Source of all values: a machine-learned model estimating the named method's output, not calculations or measurements. Some random noise has been added.

In the case of the Mo_{Ge}–Si_{Ge} complex in α-Ge, the pair binding energy (neutral pair from neutral constituents, energy released on pairing) from ML-predicted hybrid DFT (HSE06) is about 0.1 eV.
Entry for the Tl (0001)/β-gallia-type Ga₂O₃ (100) interface with 2.1 H atoms per square nanometre (remark: this method failed a lab check: a work of adhesion's change between two substrates): ML-predicted r2SCAN+rVV10 relaxed film-substrate work of separation = 0.4 J m-2.
Evaluating the interfacial work of separation for an overlayer of Ir (111) on B-terminated VB₂ (0001) with 3/4 ML of C at the buried interface (remark: this method has passed no lab check, and failed one on pairs that react) with ML-predicted r2SCAN+rVV10 gives 3.3 J m-2.
For reference, the ML-predicted DFT (r2SCAN) segregation energy (final minus initial energy as the dopant leaves the semiconductor interior for the best interface site) for substitutional C at the interface of RhGe on Ge (100) (remark: an idealized interface) is -0.1 eV.
